Estimated by a model fitted to DFT

## wurtzite AlN in P6₃mc, No. 186, complex of a substitutional arsenic impurity at the nitrogen site and a substitutional beryllium impurity at the aluminum site
ML-predicted DFT-HSE06 results
pair binding energy (As_N[3+] + Be_Al[0] ⇌ (As_N-Be_Al)[3+], energy cost of separating the pair): 2.83 eV

## B3 AlAs, complex of a substitutional silver impurity at the aluminum site and a substitutional tungsten impurity at the aluminum site
ML-predicted DFT-HSE06 results
pair binding energy (Ag_Al[2−] + W_Al[0] ⇌ (Ag_Al-W_Al)[2−], energy cost of separating the pair): 0.26 eV

## theta-Al₂O₃, complex of a substitutional yttrium impurity at the aluminum site and chromium in an interstitial position
estimated DFT-HSE06 results
pair binding energy (Y_Al[0] + Crᵢ[1−] ⇌ (Y_Al-Crᵢ)[1−], energy cost of separating the pair): 0.66 eV

## diamond (C), complex of a substitutional sulfur impurity and a substitutional scandium impurity
ML-estimated DFT-HSE06 results
pair binding energy (S_C[2+] + Sc_C[1−] ⇌ (S_C-Sc_C)[1+], energy cost of separating the pair): 3.33 eV